Rough figures, taken from calculations and perturbed at random.

Based on approximate r²SCAN, the upper bound on the migration barrier (in all three dimensions) for aluminum-vacancy-assisted migration of aluminum-site calcium in θ-Al2O3 (charge state -4) (remark: r2SCAN's barrier changed by +0.33 eV from the smaller supercell to the larger, so it may not be converged in the cell's size) is estimated at 3.92 eV.
We consider Ca(i) diffusion in zircon-type ZrSiO4 (charge state +2), for which the approximate r²SCAN upper bound on the migration barrier (in all three dimensions) is about 1.84 eV.
In the case of Sb migration by the vacancy mechanism in SiC (P63mc, 4H, on Si's site, paired with a vacancy of Si, charge +1, unpaired electrons: 2), the upper bound on the migration barrier (in all three dimensions) from approximate r²SCAN is 6.5 eV.
For reference, the approximate r²SCAN upper bound on the migration barrier (in all three dimensions) for Ga migration by the interstitial mechanism in YF3 (Pnma, orthorhombic, charge +3) is about 2.21 eV.
In the approximate r²SCAN description of N migration by the vacancy mechanism in Ga2O3 (C2/m, β-phase, on O's site, paired with a vacancy of O, charge -1), the upper bound on the migration barrier (within the (0 0 1) plane) is 4.2 eV.
In approximate r²SCAN, the upper bound on the migration barrier (in all three dimensions) associated with F(i) diffusion in β-Ga2O3 (charge state +1) (remark: The lowest form's or the saddle's largest moves, in the smaller cell and then in HSE06, add up to over 0.8 Å, so HSE06's value is less sure; At the highest saddle the closed shell isn't the lowest electronic state) is about 3.31 eV.
